Neural-network predictions (not simulated directly).

Calculations on non-crystalline Nb14Si68O4H14 (mass density 2.249 g cm⁻³) with ML-r²SCAN+rVV10 (remark: a learned potential made the glass) yield a formation energy per atom (E_form) of -0.05 eV/atom.